Surrogate-model predictions

ML-r2SCAN+rVV10 predicts that F-43m InSb(100) on Fm-3m SrSe(100) has a work of separation (WoS) of 0.62 J/m2. ML-r2SCAN+rVV10 predicts that P6/mmm NdGa2 (0001) on a R-3m KBiS2 (11-20) substrate (remark: this method failed a lab check: work of separation) has a work of separation (WoS) of 1.88 J/m2. ML-r2SCAN+rVV10 predicts that Ca(111) on GeO2(101) (rutile structure) (remark: this method failed a lab check: a work of adhesion's change between two substrates) has an interfacial cleavage energy of 3.83 J/m2. ML-r2SCAN+rVV10 gives Si3N4 (10−10) (α-silicon nitride type) with an Ag (001) overlayer (remark: this method failed its lab check) an interfacial cleavage energy of 1.27 J/m2. ML-r2SCAN+rVV10 predicts that Pnnm Pd2B (010) on an I4/mmm Gd2BiO2 (001) substrate has a work of separation (WoS) of 2.66 J/m2. ML-r2SCAN+rVV10 predicts that P6/mmm HfB2 (10-11) on a Fm-3m RbBr (100) substrate (remark: this method failed a lab check: work of separation) has a work of separation (WoS) of 0.45 J/m2. ML-r2SCAN+rVV10 predicts that Pm-3m YB6(110) on Fm-3m Rb2PtCl6(110) (remark: this method failed a lab check: work of separation) has a work of separation (WoS) of 0.76 J/m2. ML-r2SCAN+rVV10 predicts that P6/mmm NbB2 (10-11) on a F-43m BeS (110) substrate (remark: this method failed a lab check: work of separation) has a work of separation (WoS) of 0.77 J/m2. ML-r2SCAN+rVV10 predicts that P4/mmm CoPt (101) on a Fm-3m NbN (100) substrate has a work of separation (WoS) of 2.94 J/m2. ML-r2SCAN+rVV10 predicts that I4/mmm Pt2Si (112) on an I4/mmm Ba3In2O6 (001) substrate (remark: this method failed a lab check: work of separation) has a work of separation (WoS) of 1.35 J/m2. ML-r2SCAN+rVV10 predicts that Pm-3m CoGa(110) on R-3m LiPb(11-20) has a work of separation (WoS) of 1.63 J/m2. ML-r2SCAN+rVV10 gives Fd-3m YRh2 (111) on a P-31c Ti6O (10-10) substrate a work of separation (WoS) of 4.52 J/m2. ML-r2SCAN+rVV10 gives Pm-3m LaCd (111) on a Pm-3m LaZn (111) substrate a work of separation (WoS) of 2.22 J/m2. ML-r2SCAN+rVV10 predicts that Pbcn FeAl3Si2(100) on Pa-3 RuTe2(100) (remark: this method failed a lab check: work of separation) has a work of separation (WoS) of 1.4 J/m2. ML-r2SCAN+rVV10 gives I41/amd Sn(101) on Cmcm CsCuO(110) (remark: this method failed a lab check: work of separation) a work of separation (WoS) of 0.34 J/m2. ML-r2SCAN+rVV10 gives I4/mcm Ta2Ni (101) on an I41md NbAs (001) substrate a work of separation (WoS) of 4.86 J/m2. ML-r2SCAN+rVV10 predicts that I4/mmm VNi3 (112) on a P4/mmm TiAl (101) substrate has a work of separation (WoS) of 4.57 J/m2. ML-r2SCAN+rVV10 predicts that Pm-3m ScPt3 (100) on a Cmme Pb2OClF (010) substrate (remark: this method failed a lab check: work of separation) has a work of separation (WoS) of 0.9 J/m2. ML-r2SCAN+rVV10 gives Cmcm VB (010) on an Im-3m Na (100) substrate a work of separation (WoS) of 1.06 J/m2. ML-r2SCAN+rVV10 predicts that tugarinovite-type MoO2 (−101) with an Al (001) overlayer (remark: this method has passed no lab check, and failed one on pairs that react) has an interfacial cleavage energy of 2.77 J/m2. ML-r2SCAN+rVV10 predicts that Fm-3m TaC (100) on a P4/mmm CuAu (001) substrate has a work of separation (WoS) of 2.95 J/m2. ML-r2SCAN+rVV10 gives R-3m Bi3Se4(0001) on Fm-3m Al(111) a work of separation (WoS) of 1.01 J/m2. ML-r2SCAN+rVV10 gives P-3m1 PtTe2 (0001) on an I4/mcm AgAuF4 (112) substrate (remark: this method failed a lab check: work of separation) a work of separation (WoS) of 0.49 J/m2. ML-r2SCAN+rVV10 predicts that Fm-3m Al (111) on an Imma BaPbO3 (110) substrate (remark: this method failed a lab check: work of separation) has a work of separation (WoS) of 3.48 J/m2. ML-r2SCAN+rVV10 predicts that Pm-3m FeRh(110) on I41/amd YSi2(001) has a work of separation (WoS) of 3.12 J/m2. ML-r2SCAN+rVV10 gives rock salt-type TiC (001) with a Cr (110) overlayer (remark: this method has passed no lab check, and failed one on pairs that react) an interfacial cleavage energy of 3.48 J/m2. ML-r2SCAN+rVV10 gives P6/mmm FeSn (0001) on a P21/m Pt6Si5 (001) substrate a work of separation (WoS) of 3.13 J/m2. ML-r2SCAN+rVV10 gives Pm-3m LuPd (100) on a P4/nmm Bi2OS2 (001) substrate (remark: this method failed a lab check: work of separation) a work of separation (WoS) of 3.3 J/m2. ML-r2SCAN+rVV10 gives Pmmn Cu3Ge (001) on a R-3 ZnGeO3 (0001) substrate (remark: this method failed a lab check: work of separation) a work of separation (WoS) of 1.21 J/m2. ML-r2SCAN+rVV10 predicts that Cmce Ga (100) on a Pm-3m FeNi3 (110) substrate has a work of separation (WoS) of 3.62 J/m2. ML-r2SCAN+rVV10 predicts that Fd-3m MgCu2(111) on F-43m CuI(111)A (remark: this method failed a lab check: work of separation) has a work of separation (WoS) of 1.26 J/m2. ML-r2SCAN+rVV10 gives I4/mmm Mn3Ga (001) on a Cm AlGa3N4 (010) [wurtzite (11-20)] substrate (remark: this method failed a lab check: work of separation) a work of separation (WoS) of 2.56 J/m2.